Crystal  Symmetry  Functional  Remark  Result
InAl2As3  P21/m  ML-r²SCAN  -  K$_{0}$ 62 GPa
(010)-oriented K$_{2}$GeF$_{5}$ surface  Pnma, no. 62  ML-r2SCAN+U  -  E$_{surf}$ 0.21 J/m2
non-crystalline Y-La-Pb-O-N (cation ratio Y:La:Pb = 49:26:25, N/(N+O) = 0.41)  -  ML-r2SCAN+rVV10  a learned potential made the glass  gravimetric density 6.14 g/cm3
intermetallic Co$_{4}$ZnAl$_{5}$  P4/mmm, no. 123  ML-r²SCAN  -  plasma frequency 3.71 eV